Machine-learning estimates, not calculations

crystal; symmetry; system; method; migration barrier [eV]
HfO2; P21/c; migration of interstitial Cu, monoclinic, charge 0; surrogate HSE06; 2